Estimates, from a fitted model

# ML-estimated highest phonon frequency [cm-1]; ML-estimated bulk modulus [GPa]; ML-estimated linear thermal expansion coefficient [10⁻⁶/K]; ML-estimated Debye characteristic temperature [K]; ML-estimated melting temperature T_m [K]
Cd2Si: 208, 63, 16.2, 273, 850
RbNbOCl4: 798, 13, 33.5, 161, 610
As2Se: 269, 34, 20.1, 228, 750
Si6Br4N0.75O1.25: 1112, 21, 18.0, 222, 790
TlCoF3: 400, 77, 16.2, 306, 1100
Ca3GdScO6 (R-3c, no. 167): 656, 120, 10.9, 490, 2300
LiYS2O8 (Pnn2, no. 34): 1209, 67, 13.4, 437, 1100
AgBi(OSe3)2: 595, 29, 16.8, 167, 700
HoVWO6: 865, 160, 7.7, 430, 2000
Ca2CoMoO6: 785, 150, 12.3, 495, 1800
AsSmMoO7: 1008, 71, 8.6, 353, 1300
CaIr0.26Pt0.74O3: 671, 160, 9.1, 373, 1700
Bi2WS6: 413, 35, 12.4, 200, 1100
Al0.08In1.92S3: 398, 57, 12.2, 249, 1200
Na2InSnSe4: 216, 32, 20.6, 202, 1000
Rb4PbI6: 110, 10, 38.5, 103, 780
SrCd3O4 (P-62c, no. 190): 446, 130, 13.8, 352, 1800
Mg0.08Ca0.92H2 (Pnma): 1259, 48, 15.9, 553, 1100
Mg0.27Fe2.73O4: 673, 180, 9.6, 555, 1700
KSrP: 205, 31, 22.0, 253, 1300
Cs4BeP2: 703, 16, 30.8, 129, 880
Ba2MgMoS6: 458, 54, 15.4, 277, 1400
Be2As1.74Cl0.26O7: 1140, 62, 10.4, 473, 1200
Cs10Co3Pt2I12Br12: 221, 13, 34.5, 108, 720